Neural-network predictions for real and hypothetical materials (not calculations)

According to ML-r2SCAN meta-GGA, orthorhombic Zr2TaCo2 in Immm has a DOS at E_F with SOC of 0.9 per eV per atom. According to ML-r2SCAN meta-GGA, orthorhombic Sc6AgTe2 in Pnma has a net magnetization of 0.00 μB per atom. At the ML-r2SCAN meta-GGA level, CuCoGa2 in Imm2 shows an average interband ε₂ between 800 and 2500 nm of 33. At the ML-r²SCAN+U level, orthorhombic BaNiAs2O7 in Cccm (at 300 kelvin) shows a phonon frequency below which 50% of the heat is carried of 53 cm^-1.